# Approximate values from a learned model for known or invented materials (not first-principles results)

| crystal | symmetry | method | predicted band-gap energy [eV] |
|---|---|---|---|
| ZnI2 | P1 | ML-r2SCAN meta-GGA | 3.23 |